Machine-learning estimates, not calculations

[ML-r2SCAN+rVV10] cubic Au(100)/cubic YPd₃(100): work of separation = 3.56 J/m²
[ML-r2SCAN+rVV10] C2 BaTi2O5(001) on Fddd Sc2Se3(001): work of separation = 0.71 J/m²
[ML-r2SCAN+rVV10] cubic LaPb₃(100)/cubic TbTe(100): work of separation = 0.95 J/m²
[ML-r2SCAN+rVV10] hexagonal AlB₂(0001)/hexagonal Tl(0001): work of separation = 1.09 J/m²
[ML-r2SCAN+rVV10] tetragonal Cu₂ZnSnS₄(100)/cubic MgSc₂S₄(100): work of separation = 1.13 J/m²
[ML-r2SCAN+rVV10] cubic Ca₃BiN(110)/orthorhombic Si₂N₂O(110): work of separation = 1.8 J/m²
[ML-r2SCAN+rVV10] rhombohedral Ti₅Al₂C₃(0001)/cubic Ir(100): work of separation = 6.65 J/m²
[ML-r2SCAN+rVV10] cubic Ag(111)/tetragonal FePd(101): work of separation = 2.63 J/m²
[ML-r2SCAN+rVV10] hexagonal Ti(0001)/rhombohedral BaTiF₆(101̄0) (remark: this method failed a lab check: work of separation): work of separation = 1.15 J/m²
[ML-r2SCAN+rVV10] tetragonal Ta₂Si(211)/tetragonal NbRu(101): work of separation = 4.82 J/m²
[ML-r2SCAN+rVV10] tetragonal YB₄(001)/tetragonal ZrS(001): work of separation = 1.49 J/m²
[ML-r2SCAN+rVV10] P-6m2 MoP(0001) on I-42d SiO2(101) (remark: this method failed a lab check: work of separation): work of separation = 2.71 J/m²
[ML-r2SCAN+rVV10] cubic NbRuSb(100)/tetragonal Rb₂CaH₄(001): work of separation = 0.85 J/m²
[ML-r2SCAN+rVV10] I4/mcm CoSn2(101) on P-3m1 BaMg2Sb2(0001) (remark: this method failed a lab check: work of separation): work of separation = 0.81 J/m²
[ML-r2SCAN+rVV10] tetragonal NbP(103)/orthorhombic Cu₂SnTe₃(101): work of separation = 1.15 J/m²
[ML-r2SCAN+rVV10] hexagonal NdGa₂(101̄2)/cubic Pb(111): work of separation = 1.5 J/m²
[ML-r2SCAN+rVV10] cubic Cu(111)/rhombohedral Y₆WO₁₂(101̄1) (remark: this method failed a lab check: work of separation): work of separation = 1.21 J/m²
[ML-r2SCAN+rVV10] rhombohedral MoS₂(0001)/orthorhombic PdF₄(100): work of separation = 0.63 J/m²
[ML-r2SCAN+rVV10] I41/amd MoB(001) on P63/mmc V2AlC(10-10): work of separation = 2.61 J/m²
[ML-r2SCAN+rVV10] Pm-3n Nb3Au(100) on R-3m Sb(0001): work of separation = 2.21 J/m²
[ML-r2SCAN+rVV10] hexagonal Sr(101̄1)/tetragonal NbRu(110): work of separation = 2.08 J/m²
[ML-r2SCAN+rVV10] Pmmn TaNi3(010) on P-3m1 Sb2Te(0001): work of separation = 2.69 J/m²
[ML-r2SCAN+rVV10] cubic YAg(100)/tetragonal ZnF₂(100) (remark: this method failed a lab check: work of separation): work of separation = 3.09 J/m²
[ML-r2SCAN+rVV10] cubic Al(100)/orthorhombic BiCuS₂(001) (remark: this method failed a lab check: work of separation): work of separation = 1.04 J/m²
[ML-r2SCAN+rVV10] tetragonal MoSi₂(001)/cubic ZnSe(100) (remark: this method failed a lab check: work of separation): work of separation = 0.94 J/m²
[ML-r2SCAN+rVV10] I4/mmm HfH2(101) on P3121 GeO2(10-10) (remark: this method failed a lab check: work of separation): work of separation = 3.13 J/m²
[ML-r2SCAN+rVV10] AgMg(110) on top of Sn-terminated Ti₂SnC(0001) (remark: this method has passed no lab check, and failed one on pairs that react): work of separation = 1.77 J/m²
[ML-r2SCAN+rVV10] P63/mmc Ti2InN(0001) on Fm-3m BaF2(111) (remark: this method failed a lab check: work of separation): work of separation = 0.89 J/m²
[ML-r2SCAN+rVV10] cubic ZnSe(110)/tetragonal CdSnP₂(110): work of separation = 1.29 J/m²
[ML-r2SCAN+rVV10] rhombohedral MgPdF₆(112̄0)/tetragonal PbTiO₃(100): work of separation = 1.02 J/m²
[ML-r2SCAN+rVV10] Pm-3m RuAl(110) on Cmce Ba2PdF6(100) (remark: this method failed a lab check: work of separation): work of separation = 0.98 J/m²
[ML-r2SCAN+rVV10] cubic TiN(100)/rhombohedral RbHoSe₂(0001) (remark: this method failed a lab check: work of separation): work of separation = 0.24 J/m²